Estimates, from a fitted model

ML-estimated highest Γ-point phonon frequency [cm⁻¹]
CrSnMoO7: 970
Sm2AlFeO6: 720
Ag2Sr(CO3)2: 1500
Ag2VHO4: 1700
SrGe3PbO9: 880
Cs2NaCl3: 180
Zr3BeSiBr3N5: 1200
YWN3: 960
CsKPdC2: 1800
Cd7H13Cl3: 1800
K6Sn3Hg2Br16: 210
Cs2NiBr4: 240
O0.1I0.9: 500
Ba0.05Y2Ge0.95O5: 850
Cd0.9Zn0.1Se: 210
Cd2AsHO5: 2100
Ca4ZrN4: 650
LaZn3As3S11: 440
ZnSe0.64S0.36: 300
Cs2NaMn(ON)6: 1700
Sn0.91Cd0.09O2: 780
Cd2Si: 210
NaB(SiO3)2: 1300
CsFeSiO4: 1000